Estimated by a model fitted to DFT

Within ML-HSE06, La on Hf's site next to W on Hf's site in HfO2 (space group Pca21) is found to have a reaction energy gain for La_Hf(-1) + W_Hf(+2) → La_Hf–W_Hf(+1) of 0.6 eV.